Task: estimate the ML-r2SCAN+rVV10 result for melt-quenched amorphous Al–La–O (23.6 at.% Al, 16.4 at.% La and 60 at.% O) (remark: a learned potential made the glass).
Answer: Young modulus 99 GPa

Q: What does ML-HSE06 give for NaSbF6 (Ia-3)?
A: The predicted bandgap is 7.70 eV.

Task: estimate the ML-r2SCAN+rVV10 result for Pm-3m Cu3Au(100) on I-42m Ag2BaGeS4(001) (remark: this method failed a lab check).
Answer: ideal work of separation (W_sep) 1.41 J/m^2

Task: estimate the ML-r2SCAN+rVV10 with HSE06 band edges result for Pm-3m TmIn3(100) on R-3m KLaO2(10-14) (remark: this method failed a lab check; 4f levels left out).
Answer: n-type Schottky barrier height 0.91 eV

Q: What does ML-r2SCAN with HSE06's shift give for a-GaLaSb (atomic ratio Ga:La:Sb = 50:29:21) (remark: a learned potential made the glass; this method failed a lab check)?
A: The predicted optical band gap (Tauc) is 1.56 eV.

Task: estimate the ML-r2SCAN with HSE06 band edges result for interstitial B in In2AlN3 (Cmc21) (in the growth that favours it most) (remark: further charges may be stable).
Answer: formation energy with the Fermi level at midgap 1.80 eV

Task: estimate the ML-r2SCAN with HSE06 band edges result for PtSn on 3C-SiC(110) (remark: this method failed a lab check).
Answer: n-type Schottky barrier height 0.71 eV

Q: What does ML-HSE06 give for F on O's site in Mg4Nb2O9 (P-3c1) (remark: further charges may be stable)?
A: The acceptor ionization energy (0/-) is 4.69 eV.

Q: What does ML-r2SCAN+rVV10 give for amorphous Ti66Hf34 oxide (remark: a learned potential made the glass)?
A: The Young modulus is 132 GPa.

Task: estimate the ML model of a dielectric-dependent hybrid with spin–orbit coupling result for the junction between SrZrO3 and SrSnxTi1−xO3 (x = 0.5) grown on YLuO3(001) (remark: this method failed a lab check).
Answer: conduction band discontinuity ΔE_c (positive if higher in SrSn0.5Ti0.5O3) -0.69 eV

Task: estimate the ML-r2SCAN+rVV10 result for a stack of two SbS2 monolayers (remark: this method failed a lab check).
Answer: work of adhesion (W_ad) 0.318 J/m^2

Q: What does ML-r2SCAN+rVV10 give for melt-quenched amorphous InH (atomic ratio In:H = 73:27, 2.066 g/cc) (remark: a learned potential made the glass)?
A: The Young modulus is 49.4 GPa.

Task: estimate the ML-r2SCAN+rVV10 result for Al9BiSb9H (P-1).
Answer: direction-averaged phonon thermal conductivity of the isotopically pure crystal at 300 K from the Boltzmann transport equation with r2SCAN 9.7 W/(m·K)

Q: What does ML-r2SCAN+rVV10 with HSE06 band edges give for V(Sb) in sodium cadmium antimonide (NaCdSb) (Pbca) (growth conditions most conducive to defect formation) (remark: further charges may be stable)?
A: The formation energy with the Fermi level at midgap is 1.29 eV.

Task: estimate the ML-r2SCAN+rVV10 with HSE06 band edges result for a film of Co2MnSi(111) on rhombohedral Al2O3(01-12) (remark: this method failed a lab check).
Answer: n-type Schottky barrier height 3.65 eV

Task: estimate the ML-r2SCAN result for the (01-12) face of barium zirconium oxide (Ba2Zr7O16) (R-3) (from the bulk band edges).
Answer: ionization energy 6.37 eV

Q: What does ML-r2SCAN+rVV10 give for InSe(0001) [P-6m2] covered by Cr3C2(001) (remark: this method failed a lab check)?
A: The ideal work of separation (W_sep) is 1.35 J/m^2.

Task: estimate the ML-HSE06 result for the (010) AuSO3 surface (P-1) (from the bulk band edges).
Answer: ionization energy 7.26 eV

Task: estimate the ML-r2SCAN+U result for Cs2MnP4O12 (P2_1/c).
Answer: CBM effective mass 0.51 mₑ

Q: What does ML-r2SCAN+U+rVV10 give for Cs4Rb2V2NiBr15 (P1)?
A: The effective mass of holes is 6.5 mₑ.

Task: estimate the ML-r2SCAN result for the (112) face of lanthanum gold zinc silicide (La2Au4ZnSi3) (P-4m2).
Answer: WF 3.94 eV

Task: estimate the ML-RPBE result for the (001) surface of Ni2Ir3 (Cmcm).
Answer: ΔE_S (RPBE) -1.90 eV

Q: What does ML-r2SCAN give for a neutral O vacancy in C12H10N2O (P21) (O-rich)?
A: The formation energy is 3.10 eV.

Task: estimate the ML-r2SCAN and r2SCAN+rVV10 result for LiUTl2AgPS6 (Cmcm).
Answer: static dielectric constant ε_0 18.5

Task: estimate the ML-r2SCAN result for the HfNi2Si2/CdTe(001) interface.
Answer: specific interfacial energy 1.09 J/m^2

Q: What does ML-r2SCAN give for Zr6NiIr5 intermetallic (Immm)?
A: The formation energy per atom is -0.81 eV per atom.

Q: What does ML-r2SCAN+rVV10 with HSE06 band edges give for the interface between AgMg(110) and CuAlO2(01−12)?
A: The n-type Schottky barrier height is 1.36 eV.

Task: estimate the ML-r2SCAN result for the (10-11) Pd3As2S6 surface (R3).
Answer: ionization energy 5.62 eV

Task: estimate the ML-r2SCAN result for the (211) surface of ZnCuGa4 (I422).
Answer: surface energy per unit area 0.66 J/m^2

Q: What does ML-r2SCAN give for CrRuIr2 intermetallic (P4/mmm)?
A: The formation energy per atom is -0.18 eV per atom.

Q: What does ML-r2SCAN give for an amorphous SiO2–HfO2 dielectric stack incorporating a layer of Po–Ga–O with cation fractions of 75% Po and 25% Ga (remark: a learned potential made the glass; this method failed a lab check; the HfO2 is largely crystalline)?
A: The threshold voltage shift is -0.720 V.

Task: estimate the ML-HSE06 result for the (221) face of beryllium thorium oxide (BeThO3) (Pm-3m) (from the bulk band edges).
Answer: ionization energy 6.55 eV